Machine-learning estimates, not calculations

Task: estimate the estimated r2SCAN+rVV10 result for Sr(001) on HfO2(110) (polar orthorhombic hafnia structure) (remark: this method failed a lab check: a work of adhesion's change between two substrates).
Answer: work of separation 1.1 J/m²

Q: What does estimated r2SCAN+rVV10 give for tetragonal TiSb₂(110)/trigonal Er₂O₂Se(01-11) (remark: this method failed a lab check: work of separation)?
A: The work of separation is 0.9 J/m².

Q: What does estimated r2SCAN+rVV10 give for cubic NdS(100)/cubic Al(111)?
A: The work of separation is 1.3 J/m².

Task: estimate the estimated r2SCAN+rVV10 result for cubic Al(100)/trigonal SnSe₂(0001) (remark: this method failed a lab check: work of separation).
Answer: work of separation 1.4 J/m²

Task: estimate the estimated r2SCAN+rVV10 result for monoclinic Pt₃Si(110)/cubic KZnF₃(100) (remark: this method failed a lab check: work of separation).
Answer: work of separation 1 J/m²

Task: estimate the estimated r2SCAN+rVV10 result for cubic Ti₃InN(100)/cubic Si(110) (remark: this method failed a lab check: work of separation).
Answer: work of separation 2.8 J/m²

Task: estimate the estimated r2SCAN+rVV10 result for cubic AuZn(110)/rhombohedral LaAlO₃(10-14) (remark: this method failed a lab check: work of separation).
Answer: work of separation 1.4 J/m²

Q: What does estimated r2SCAN+rVV10 give for cubic Ir₃Ge₇(110)/cubic Al(100)?
A: The work of separation is 2.4 J/m².

Task: estimate the estimated r2SCAN+rVV10 result for orthorhombic HfTe₅(010)/W(111) [Im-3m].
Answer: work of separation 1.9 J/m²

Task: estimate the estimated r2SCAN+rVV10 result for rhombohedral SrSn₂As₂(0001)/trigonal Te(10-10) (remark: this method failed a lab check: work of separation).
Answer: work of separation 0.3 J/m²

Q: What does estimated r2SCAN+rVV10 give for tetragonal V₅Si₃(110)/tetragonal TaAs(001)?
A: The work of separation is 4.9 J/m².

Task: estimate the estimated r2SCAN+rVV10 result for a Pb(001) coating on PtCoO₂(11−20) (delafossite type) (remark: this method has passed no lab check, and failed one on pairs that react).
Answer: work of separation 1.6 J/m²